Estimated by a model fitted to DFT

When substitutional Al on the Si site directly beside substitutional Ga on the Si site in diamond cubic Si is calculated with ML-predicted HSE06 (remark: shallow levels aren't counted), the transition level for -1/-2 relative to the VBM is 0.85 eV.

We ran ML-HSE06 on the H_i-Mn_i pair in wurtzite AlN (remark: shallow levels aren't counted) and found that its transition level above valence band (+1/0) is 3.06 eV.

When the Si_Ga substitutional defect as a nearest neighbour of the K-on-Ga substitution in beta-Ga2O3 is calculated with estimated HSE06 (remark: shallow levels aren't counted), the ε(+2/+1) referenced to the valence band edge is 0.42 eV.

We ran surrogate HSE06 on a Ta atom occupying a Zr site beside an Al_Zr substitution in HfZrO4 (Pc) (an ordered alloy) (remark: shallow levels aren't counted) and found that its 0/-1 level, VBM-referenced is 4.96 eV.

We ran ML-HSE06 on a complex of the N-on-As substitution and Hf on the Al sublattice at nearest-neighbour separation in zinc-blende AlAs (F-43m) (remark: shallow levels aren't counted) and found that its +1/0 thermodynamic level (from VBM) is 1.71 eV.

We ran ML-predicted HSE06 on S on O's site next to W on Si's site in orthorhombic Si2N2O (remark: shallow levels aren't counted) and found that its E(0/-1) − E_VBM is 5.14 eV.

We ran ML-HSE06 on the N_O-Re_Si pair in α-quartz SiO2 (remark: shallow levels aren't counted) and found that its transition level for +1/0 relative to the VBM is 3.35 eV.

When a Re atom occupying a Hf site next to a missing Hf atom in monoclinic HfO2 is calculated with surrogate HSE06 (remark: shallow levels aren't counted), the (-1/-2) level measured from the valence band maximum is 2.98 eV.

We ran estimated HSE06 on the first-neighbour pair formed by an empty Si lattice site and a single Ba atom replacing Si in β-Si3N4 (remark: shallow levels aren't counted) and found that its location of ε(-5/-6) above the valence band edge is 4.31 eV.

We ran ML-predicted HSE06 on a Zr atom occupying an Y site paired with a Co atom at an interstitial site in bixbyite Y2O3 (remark: shallow levels aren't counted) and found that its thermodynamic -1/-2 level above the valence band is 5.58 eV.

When yttrium substituting for gallium next to a vacancy on the gallium site in wurtzite GaN (P63mc) is calculated with surrogate HSE06 (remark: shallow levels aren't counted), the -2/-3 thermodynamic level (from VBM) is 2.21 eV.

We ran surrogate HSE06 on the B_Zr-Ga_Zr pair in baddeleyite (ZrO2) (remark: shallow levels aren't counted) and found that its energy of the -2/-4 transition above the valence band top is 5.2 eV.

We ran ML-estimated HSE06 on Sc at a site normally held by Mg with substitutional In on the Mg site as its nearest neighbour in MgO (Fm-3m) (remark: shallow levels aren't counted) and found that its transition level above valence band (+1/0) is 5.96 eV.

When a complex of La substituting for Ga and Li in place of one Ga atom in zinc-blende GaAs (F-43m) is calculated with ML-HSE06 (remark: shallow levels aren't counted), the 0/-1 charge-state transition energy above the VBM is 0.22 eV.

When the P_O substitutional defect next to Cl at a site normally held by O in hexagonal GeO2 is calculated with ML-estimated HSE06 (remark: shallow levels aren't counted), the thermodynamic +1/0 level above the valence band is 2.62 eV.

When the As_F-Si_Ca complex in fluorite CaF2 is calculated with ML-HSE06 (remark: shallow levels aren't counted), the transition level above valence band (+8/+6) is 0.71 eV.

When the nearest-neighbour pair of substitutional S on the O site and N at an interstitial site in α-Al2O3 is calculated with estimated HSE06 (remark: shallow levels aren't counted), the thermodynamic +1/0 level above the valence band is 3.45 eV.

When the N_O-Sc_Ti complex in tetragonal SrTiO3 (I4/mcm) is calculated with ML-predicted HSE06 (remark: shallow levels aren't counted), the transition level above valence band (+1/-2) is 1.68 eV.

We ran estimated HSE06 on the Sb-on-Si substitution directly beside Fe at an interstitial site in zircon, ZrSiO4 (remark: shallow levels aren't counted) and found that its -1/-2 thermodynamic level (from VBM) is 6.31 eV.

We ran ML-HSE06 on a nearest-neighbor pair of an extra, interstitial cobalt atom and a Mo_Ti substitution in rutile TiO2 (remark: shallow levels aren't counted) and found that its ε(+4/+3) − E_V is 2.07 eV.

We ran estimated HSE06 on the C_O substitutional defect and C at a site normally held by O on neighbouring sites in ceria (CeO2) (Fm-3m) (remark: shallow levels aren't counted) and found that its ε(+8/+6) above the valence band maximum is 0.88 eV.

We ran ML-estimated HSE06 on the Ca_Sn substitutional defect paired with a single F atom replacing O at nearest-neighbour distance in rutile SnO2 (P42/mnm) (remark: shallow levels aren't counted) and found that its E(0/-1) − E_VBM is 0.91 eV.

We ran ML-HSE06 on interstitial Na next to interstitial vanadium in 2H-tungsten(IV) sulfide (P63/mmc) (remark: shallow levels aren't counted) and found that its charge-state transition level (1+/0) referenced to the VBM is 0.96 eV.

When a single Ag atom replacing In directly beside C at a site normally held by P in zinc-blende InP is calculated with surrogate HSE06 (remark: shallow levels aren't counted), the thermodynamic charge transition level (-1/-2) from the valence band is 0.63 eV.